Compound, Theory, Unrelaxed work of separation [J/m²]
monolayer α-In2Se3 (tetrahedral In down) on Y(0001), ML-r²SCAN+rVV10, 5.78
antimonene monolayer contacted by TaC (100), ML-r²SCAN+rVV10, 0.86
monolayer GaTe on Ni(111), ML-r²SCAN+rVV10, 1.14
monolayer HfS2 on RuAl(110), ML-r²SCAN+rVV10, 1.61
PdS2 monolayer contacted by Mo (110), ML-r²SCAN+rVV10, 4.59
BiOBr monolayer contacted by Ti (0001), ML-r²SCAN+rVV10, 2.52
monolayer SnS on NbS2, ML-r²SCAN+rVV10, 0.49
monolayer TiS3 on TiC(100), ML-r²SCAN+rVV10, 0.50
PtS2 monolayer contacted by IrTe2, ML-r²SCAN+rVV10, 0.33
GeS monolayer contacted by Cu (100), ML-r²SCAN+rVV10, 1.27
PdSe2 monolayer contacted by Pd (110), ML-r²SCAN+rVV10, 1.90
monolayer MoSSe (Se side down) on ZrC(100), ML-r²SCAN+rVV10, 0.54
Sb2Te3 monolayer contacted by RhTe2, ML-r²SCAN+rVV10, 0.35
ZrSe3 monolayer contacted by Pt (100), ML-r²SCAN+rVV10, 2.18
monolayer ZrNCl on Cd(0001), ML-r²SCAN+rVV10, 0.36
MoS2 monolayer contacted by graphite, ML-r²SCAN+rVV10, 0.34
ZrNCl monolayer contacted by Pb (110), ML-r²SCAN+rVV10, 0.31
SnSe2 monolayer contacted by TiN (100), ML-r²SCAN+rVV10, 1.16
WSi2N4 monolayer contacted by Cu (100), ML-r²SCAN+rVV10, 0.48
monolayer WSSe (S side down) on Rh(111), ML-r²SCAN+rVV10, 1.43
WSe2 monolayer contacted by CoSi2 (111), ML-r²SCAN+rVV10, 0.38
α-In2Se3 monolayer (octahedral In down) contacted by Pd (100), ML-r²SCAN+rVV10, 2.12
WSSe monolayer (S side down) contacted by IrO2 (110), ML-r²SCAN+rVV10, 0.54
ZrNCl monolayer contacted by Pt3Sn (111), ML-r²SCAN+rVV10, 0.32